| formula | symmetry | system | functional | remark | result |
|---|---|---|---|---|---|
| AgGaTeS | Cc | substitutional Ho impurity at the Ga site (HoGa) | an ML model of the study of a defect (r²SCAN+rVV10, against HSE06's band edges) | further charges may be stable | ΔEf of the defect at midgap under optimal growth conditions for its formation 1.63 eV |
| GaAl3O6 | P-1 | substitutional Ce impurity at the Al site (CeAl), in the growth that favours it most | ML-r²SCAN with HSE06 band edges | further charges may be stable | formation energy ΔEf with the Fermi level at the center of the bandgap 2.17 eV |
| SrYF5 | C2/c | Mg on Y's site, in the growth that favours it most | ML-r²SCAN with HSE06 band edges | further charges may be stable | formation energy ΔEf with the Fermi level at the center of the bandgap -0.81 eV |
| BaF2 (barium difluoride) | Fm-3m | substitutional S impurity at the F site (SF), in the growth that favours it most | ML-r²SCAN with HSE06 band edges | further charges may be stable | formation energy ΔEf with the Fermi level at the center of the bandgap 3.02 eV |
| NaLi3SiO4 | I4_1/a | substitutional Tm impurity at the Na site (TmNa), in the growth that favours it most | ML-r²SCAN with HSE06 band edges | further charges may be stable | formation energy ΔEf with the Fermi level at the center of the bandgap -0.07 eV |
| Mg2PN3 | Cmc21 | Al on Mg's site, in the growth that favours it most | ML-r²SCAN with HSE06 band edges | further charges may be stable | formation energy ΔEf with the Fermi level at the center of the bandgap 0.95 eV |
| ZnP2 (zinc diphosphide) | P2_1/c | B in an interstitial position (B_i) | an ML model of the study of a defect (r²SCAN, against HSE06's band edges) | further charges may be stable | ΔEf of the defect at midgap under optimal growth conditions for its formation 3.65 eV |
| SrZn(BO3)F | P-6 | Ga on Zn's site, in the growth that favours it most | ML-r²SCAN with HSE06 band edges | further charges may be stable | formation energy ΔEf with the Fermi level at the center of the bandgap -0.09 eV |
| LaInGeS4 | P2_1 | substitutional Sn impurity at the In site (SnIn), in the growth that favours it most | ML-r²SCAN+rVV10 with HSE06 band edges | further charges may be stable | formation energy ΔEf with the Fermi level at the center of the bandgap 0.53 eV |
| PbHgZn2S4 | I-42m | substitutional La impurity at the Hg site (LaHg), in the growth that favours it most | ML-r²SCAN with HSE06 band edges | further charges may be stable | formation energy ΔEf with the Fermi level at the center of the bandgap 1.34 eV |
| Al4SnO7 | Pmn2_1 | H in an interstitial position (H_i) | an ML model of the study of a defect (r²SCAN, against HSE06's band edges) | further charges may be stable | ΔEf of the defect at midgap under optimal growth conditions for its formation 1.05 eV |
| Ca3Al2Si3O12 | Ia-3d | Ca on Al's site, in the growth that favours it most | ML-r²SCAN with HSE06 band edges | further charges may be stable | formation energy ΔEf with the Fermi level at the center of the bandgap 1.03 eV |
| Sr2InNbO6 | P21/c | Li on Sr's site, in the growth that favours it most | ML-r²SCAN with HSE06 band edges | further charges may be stable | formation energy ΔEf with the Fermi level at the center of the bandgap 0.68 eV |
| Sr2Zn2As3 | C2/m | substitutional Te impurity at the As site (TeAs), in the growth that favours it most | ML-r²SCAN with HSE06 band edges | further charges may be stable | formation energy ΔEf with the Fermi level at the center of the bandgap 1.36 eV |
| Ag2CdSiTeSe3 | Cm | Se vacancy (VSe), in the growth that favours it most | ML-r²SCAN+rVV10 with HSE06 band edges | further charges may be stable | formation energy ΔEf with the Fermi level at the center of the bandgap 1.44 eV |
| Al24ZrGe4TcO48 | P2 | N on O's site, in the growth that favours it most | ML-r²SCAN with HSE06 band edges | further charges may be stable | formation energy ΔEf with the Fermi level at the center of the bandgap 2.46 eV |
| Y12Ge5S28 | P1 | Y-on-S antisite (YS), in the growth that favours it most | ML-r²SCAN with HSE06 band edges | further charges may be stable | formation energy ΔEf with the Fermi level at the center of the bandgap 3.50 eV |
| HfO2 | P21/c | interstitial Ag, in the growth that favours it most | ML-r²SCAN with HSE06 band edges | further charges may be stable | formation energy ΔEf with the Fermi level at the center of the bandgap 4.66 eV |
| Ag2Ga2Se3S | C2 | substitutional Pd impurity at the Ga site (PdGa) | an ML model of the study of a defect (r²SCAN, against HSE06's band edges) | further charges may be stable | ΔEf of the defect at midgap under optimal growth conditions for its formation 1.57 eV |
| MgGa2Se2S2 | R-3m | substitutional N impurity at the Se site (NSe), in the growth that favours it most | ML-r²SCAN+rVV10 with HSE06 band edges | further charges may be stable | formation energy ΔEf with the Fermi level at the center of the bandgap 2.06 eV |
| MgAl2TeSeS2 | R3m | substitutional Gd impurity at the Al site (GdAl) | an ML model of the study of a defect (r²SCAN+rVV10, against HSE06's band edges, with one trapped carrier's self-interaction removed) | further charges may be stable | ΔEf of the defect at midgap under optimal growth conditions for its formation 0.88 eV |
| Cu2CdGeSe3S | Cm | substitutional Ho impurity at the Cd site (HoCd), in the growth that favours it most | ML-r²SCAN with HSE06 band edges | further charges may be stable | formation energy ΔEf with the Fermi level at the center of the bandgap 1.30 eV |
| LuCuTe2 | P3m1 | Lu vacancy (VLu), in the growth that favours it most | ML-r²SCAN+rVV10 with HSE06 band edges | further charges may be stable | formation energy ΔEf with the Fermi level at the center of the bandgap 0.06 eV |
| NaLiTiS3 | Pnma | Na vacancy (VNa), in the growth that favours it most | ML-r²SCAN with HSE06 band edges | further charges may be stable | formation energy ΔEf with the Fermi level at the center of the bandgap 0.51 eV |